Output of a DFT surrogate for real and hypothetical materials (not simulated directly).

| Compound | Symmetry | Theory | Remark | Result |
|---|---|---|---|---|
| a-Si₀.₆₇Ti₀.₂₈Y₀.₀₅O₁.₁₄N₀.₅₆ | - | ML-r2SCAN meta-GGA | a learned potential made the glass | energy of formation (E_form) -2.30 eV/atom |
| Sr₄MnV₂O₁₁ | P1 | ML-r2SCAN+U | - | electron band mass 2.39 m₀ |